Estimates, from a fitted model

# ML-estimated formation enthalpy [eV per atom]; ML-estimated θ_D [K]; ML-estimated melting point [K]; ML-estimated bulk modulus K [GPa]; ML-estimated shear modulus [GPa]
ZnLaO₃ (#62), -2.8, 407, 1771, 143, 62
ZnCa₂Sb₂ (#139), -0.8, 253, 1377, 43.1, 24.2
KNbAs₂O₈, -2.0, 323, 1248, 28.1, 24.1
YP₄, -0.74, 409, 1407, 70, 41.5
P42/mnm Ga3Pd, -0.40, 302, 736, 100, 39.9
CrLi₂S₄, -0.9, 294, 887, 25.9, 12.3
Sb₂Mn, -0.13, 246, 991, 49.2, 32.8
Cr₄Tl₂O₇, -2.0, 352, 1755, 129, 51
Zn4Si, 0.00, 301, 677, 82, 34.5
Ni2CrGe, -0.24, 269, 1390, 167, 40.4
H₄N₁₅, 0.52, 247, 266, 8.6, 5.5
PdMg₂O₄, -2.0, 546, 1802, 151, 70
K3Ge2Br7, -1.3, 151, 589, 11.9, 6.9
BaZn(CO3)2, -2.1, 363, 1205, 68, 30.0
FeKBr₄, -1.2, 128, 629, 12.1, 5.3
CoTl₆AsH₂O₈, -1.0, 159, 783, 31.0, 11.3